Machine-learning estimates, not calculations

Q: What does ML-r2SCAN+rVV10 give for cubic HfO<sub>2</sub> (111) on orthorhombic CsS (101)?
A: The work of separation is 0.3 J/m².

Task: estimate the ML-r2SCAN+rVV10 result for Pm-3m NdHg(110) on P4/mmm CoPt(001).
Answer: work of separation 3.5 J/m²

Task: estimate the ML-r2SCAN+rVV10 result for P4/mmm TiAl(101) on I4/mmm Pt2Si(101).
Answer: work of separation 3.4 J/m²

Q: What does ML-r2SCAN+rVV10 give for cubic Na<sub>2</sub>S (111) on orthorhombic GeSe (100)?
A: The work of separation is 0.3 J/m².

Q: What does ML-r2SCAN+rVV10 give for tetragonal TaO<sub>2</sub> (101) on tetragonal Ta<sub>2</sub>Si (112)?
A: The work of separation is 3.4 J/m².

Task: estimate the ML-r2SCAN+rVV10 result for hexagonal Ho (10-11) on hexagonal Ti<sub>5</sub>Si<sub>3</sub> (0001).
Answer: work of separation 2.9 J/m²

Task: estimate the ML-r2SCAN+rVV10 result for C2/m As2Te3(100) on Fm-3m Rb2O(110).
Answer: work of separation 0.7 J/m²

Q: What does ML-r2SCAN+rVV10 give for Pm-3m LaAlO3(110) on Pca21 CoAsS(010)?
A: The work of separation is 0.9 J/m².

Q: What does ML-r2SCAN+rVV10 give for the Si-terminated W5Si3-structured Mo<sub>5</sub>Si<sub>3</sub> (110)/Co (0001) interface (remark: this method has passed no lab check, and failed one on pairs that react)?
A: The work of separation is 4.2 J/m².

Task: estimate the ML-r2SCAN+rVV10 result for Fm-3m Ir(100) on I4/mmm Cs2HgO2(101) (remark: this method failed a lab check: work of separation).
Answer: work of separation 0.5 J/m²

Task: estimate the ML-r2SCAN+rVV10 result for rhombohedral BiAlO<sub>3</sub> (11-20) on cubic Cu<sub>3</sub>NbS<sub>4</sub> (110).
Answer: work of separation 1 J/m²

Q: What does ML-r2SCAN+rVV10 give for cubic MgPd (110) on orthorhombic NdScO<sub>3</sub> (100) (remark: this method failed a lab check: work of separation)?
A: The work of separation is 1.5 J/m².

Task: estimate the ML-r2SCAN+rVV10 result for rhombohedral PtCoO<sub>2</sub> (0001) on tetragonal TaP (103).
Answer: work of separation 5 J/m²

Task: estimate the ML-r2SCAN+rVV10 result for cubic Ir (111) on orthorhombic ScSi (010).
Answer: work of separation 4 J/m²

Q: What does ML-r2SCAN+rVV10 give for TiSi<sub>2</sub> (111) (Fddd) on cubic Ca<sub>3</sub>PN (100) (remark: this method failed a lab check: work of separation)?
A: The work of separation is 1.9 J/m².

Task: estimate the ML-r2SCAN+rVV10 result for cubic V<sub>3</sub>Si (110) on rhombohedral Pd<sub>20</sub>Te<sub>7</sub> (11-20).
Answer: work of separation 4.2 J/m²

Task: estimate the ML-r2SCAN+rVV10 result for tetragonal AgInS<sub>2</sub> (110) on trigonal CaMg<sub>2</sub>Sb<sub>2</sub> (0001).
Answer: work of separation 0.9 J/m²

Task: estimate the ML-r2SCAN+rVV10 result for orthorhombic CaTiO<sub>3</sub> (001) on monoclinic Sr<sub>2</sub>B<sub>2</sub>O<sub>5</sub> (001).
Answer: work of separation 1.1 J/m²

Task: estimate the ML-r2SCAN+rVV10 result for cubic PmPo (100) on cubic Au (111).
Answer: work of separation 1.7 J/m²

Q: What does ML-r2SCAN+rVV10 give for cubic ScNiSb (110) on cubic PbSe (110)?
A: The work of separation is 2 J/m².

Q: What does ML-r2SCAN+rVV10 give for C2/m CoGe(001) on Fm-3m Li2Se(110) (remark: this method failed a lab check: work of separation)?
A: The work of separation is 1.3 J/m².

Task: estimate the ML-r2SCAN+rVV10 result for the Ca-terminated orthorhombic perovskite-structured CaSnO<sub>3</sub> (010)/Cu (001) interface (remark: this method failed a lab check: a work of adhesion's change between two substrates).
Answer: work of separation 1.1 J/m²

Task: estimate the ML-r2SCAN+rVV10 result for the Pt-terminated delafossite-structured PtCoO<sub>2</sub> (0001)/Al<sub>3</sub>Sc (111) interface (remark: this method has passed no lab check, and failed one on pairs that react).
Answer: work of separation 5.9 J/m²

Task: estimate the ML-r2SCAN+rVV10 result for cubic Pd<sub>3</sub>Sn (100) on tetragonal Cu<sub>2</sub>CdGeTe<sub>4</sub> (001) (remark: this method failed a lab check: work of separation).
Answer: work of separation 2 J/m²

Task: estimate the ML-r2SCAN+rVV10 result for the zircon-structured YVO<sub>4</sub> (110)/Ga (010) interface (remark: this method failed a lab check: a work of adhesion's change between two substrates).
Answer: work of separation 0.6 J/m²

Task: estimate the ML-r2SCAN+rVV10 result for tetragonal ZrS (001) on cubic SrF<sub>2</sub> (111) (remark: this method failed a lab check: work of separation).
Answer: work of separation 0.6 J/m²

Q: What does ML-r2SCAN+rVV10 give for hexagonal LiNbO<sub>2</sub> (0001) on tetragonal AgGaS<sub>2</sub> (103)?
A: The work of separation is 0.8 J/m².

Q: What does ML-r2SCAN+rVV10 give for tetragonal TaMoN (001) on rhombohedral Bi (0001)?
A: The work of separation is 0.8 J/m².

Task: estimate the ML-r2SCAN+rVV10 result for P-6m2 TaN(10-10) on Amm2 BaTiO3(100) (remark: this method failed a lab check: work of separation).
Answer: work of separation 2 J/m²

Q: What does ML-r2SCAN+rVV10 give for I4/mcm CuAl2(110) on P63/mmc LaSeF(0001) (remark: this method failed a lab check: work of separation)?
A: The work of separation is 1.1 J/m².

Task: estimate the ML-r2SCAN+rVV10 result for cubic YNi<sub>2</sub> (111) on cubic YbPd (111).
Answer: work of separation 3.4 J/m²

Q: What does ML-r2SCAN+rVV10 give for cubic Na (111) on cubic Pt (111)?
A: The work of separation is 2.2 J/m².